amorphous Zr0.8La0.2O1.9 on Si by ML-r2SCAN with hybrid band edges (remark: a learned potential made the glass; this method failed a lab check) → ΔEc (barrier for electrons) 1.35 eV
ScAg3Au12 [P4/mmm], (110) surface by ML-r²SCAN → work function φ 4.80 eV
CdZn4Se5 [I-4m2], Li_Zn by ML-DD-RSH-CAM (remark: further charges may be stable) → (+/0) CTL above the VBM 0.05 eV
Sc3UGe3O13 [P-62m] by ML-r2SCAN+U → effective hole mass 26.2 mₑ
Li12Mg3Zr6N14 [P-1] by ML-HSE06 → estimated band-gap energy 2.70 eV
CoAl(111)/BaTa2O6(101) [Pnma] by ML-r2SCAN+rVV10 (remark: this method failed a lab check) → work of separation (WoS) 1.32 J/m²
Cu2MgSiTeSe3 [Cm], Ti_Mg by ML-HSE06 (remark: further charges may be stable) → (+/0) CTL above the VBM 0.43 eV
Ti53Si28H19 glass (ρ = 1.849 g/cm³) by ML-r2SCAN+rVV10 (remark: a learned potential made the glass) → formation energy per atom -0.41 eV per atom
ZnNiP2S6 [P2/m] by ML-r2SCAN+rVV10 (remark: without LO-TO splitting) → highest optical phonon frequency at Γ 602 cm^-1
Sr4Li10Tl6Ge5S20 [P21/c] by ML-r2SCAN+rVV10 → effective hole mass 1.86 mₑ
MgPdZn4 [F-43m] by ML-r²SCAN → estimated band-gap energy 0.00 eV
P4/nmm WO3(001) on I4/mmm SrO2(001) by ML-r2SCAN+rVV10 with HSE06 band edges → valence-band offset (WO3 minus SrO2) -1.25 eV
Nb2Co4SeGe3 [P-4m2] by ML-r²SCAN → K0 175 GPa
Sc3In5(111) surface [Cmmm] by ML-r²SCAN → specific surface energy 0.98 J/m²
Y2O3 [Fmmm], (001) surface by ML-r²SCAN → ionization potential (IP) 5.46 eV
Se63Ge21Si12As4 glass by an ML model of a learned potential → mass density 3.77 g/cm^3
interface between WPt and amorphous ZrO2, with 2 interfacial O atoms per nm² by ML-r²SCAN (remark: a learned potential made the glass; this method failed a lab check) → effective gate work function φm,eff 4.47 eV
ZnAlGaTeSe3 [P1], calculated at 300 K by ML-r2SCAN+rVV10 → kL (no isotope scattering) 8.1 W m⁻¹ K⁻¹
Ca(111)/PdSb2(111) by ML-r2SCAN+rVV10 (remark: this method failed a lab check) → work of separation (WoS) 2.43 J/m²
PrTa4B4(120) surface [P42/n] by ML-r²SCAN → work function φ 3.56 eV
SmIrSb [Pnma], diffusion of interstitial iridium, path: the easiest by ML-r2SCAN on a learned potential's paths → activation energy for migration 1.14 eV
NbZn3 on α-Ga2O3(11-20) by ML-r²SCAN → specific interfacial energy 0.46 J/m²
MgHgSi2As4 [P-1], Mg_Si by ML-r2SCAN+rVV10 with HSE06 band edges (remark: further charges may be stable) → (+/0) CTL above the VBM 0.13 eV
Cs2GeTe3O12 [R-3m] by ML-r²SCAN → high-frequency dielectric constant ε∞ (r2SCAN) 3.81